Estimates from a network trained on simulations for possibly hypothetical materials.

Calculations on Cu3Ho2K7P4O20 (I4/m) with ML-r²SCAN yield a directionally averaged lattice thermal conductivity κl at 300 K for a monoisotopic composition (Peierls–Boltzmann equation, r2SCAN) of 1.2 W m-1 K-1.
Calculations on Zn3P2O8 (Fdd2) (temperature: 300) with ML-r²SCAN yield a directionally averaged lattice thermal conductivity κl at 300 K for a monoisotopic composition (Peierls–Boltzmann equation, r2SCAN) of 1.3 W m-1 K-1.
Calculations on NpSc2Na2S6 (C2/m) with ML-r²SCAN yield a directionally averaged lattice thermal conductivity κl at 300 K for a monoisotopic composition (Peierls–Boltzmann equation, r2SCAN) of 2.8 W m-1 K-1.
With ML-r²SCAN, we obtain for AgKS (P4/nmm) (temperature: 300 K) a lattice thermal conductivity κ_pure of isotopically pure material of 0.7 W m-1 K-1.
Calculations on Bi3Co11V2SrO32 (P41) (temperature: 300 K) with ML-r²SCAN+U yield a lattice thermal conductivity κ_pure of isotopically pure material of 7 W m-1 K-1.
Calculations on Ca2BeS3 (P4/mmm) with ML-r²SCAN+rVV10 yield a directionally averaged lattice thermal conductivity κl at 300 K for a monoisotopic composition (Peierls–Boltzmann equation, r2SCAN) of 7 W m-1 K-1.
With ML-r²SCAN+rVV10, we obtain for HfBa4S6 (P-62m) a directionally averaged lattice thermal conductivity κl at 300 K for a monoisotopic composition (Peierls–Boltzmann equation, r2SCAN) of 1.8 W m-1 K-1.
Calculations on Ni5O4S (P61) (temperature: 300 K) with ML-r²SCAN yield a lattice thermal conductivity κ_pure of isotopically pure material of 8 W m-1 K-1.
Calculations on Li2Ga2CoTe3S2 (C2/m) (at 300 K) with ML-r²SCAN+rVV10 yield a lattice thermal conductivity κ_pure of isotopically pure material of 5 W m-1 K-1.
With ML-r²SCAN, we obtain for ZrC2N4 (Pbcn) (temperature: 300 K) a lattice thermal conductivity κ_pure of isotopically pure material of 2.0 W m-1 K-1.
With ML-r²SCAN, we obtain for ordered MgSi0.5Ge0.5As2 (I-4) a directionally averaged lattice thermal conductivity κl at 300 K for a monoisotopic composition (Peierls–Boltzmann equation, r2SCAN) of 17 W m-1 K-1.
With ML-r²SCAN+U+rVV10, we obtain for MoCl2 (Cmce) (temperature: 300 K) a lattice thermal conductivity κ_pure of isotopically pure material of 2.7 W m-1 K-1.